{"compound": "CaO(100) (Fm-3m)/B(01-12) (R-3m)", "method": "ML-r2SCAN+rVV10 with HSE06 band edges", "valence band offset of CaO with respect to B [eV]": -3.45}
{"compound": "gamma-erbium pyrosilicate", "system": "neutral vacancy on the silicon sublattice (VSi), Si-rich", "method": "ML-DFT (r2SCAN)", "defect formation energy [eV]": 13.61}
{"compound": "Ga4 Pd3 Ru1", "space_group": "C2/c", "method": "ML-DFT (r2SCAN)", "plasma energy [eV]": 4.54}
{"compound": "monolayer HfS2/Pb(111)", "method": "ML-r2SCAN+rVV10 with HSE06 band edges", "remark": "this method failed a lab check", "Ec − EF at the interface [eV]": 0.25}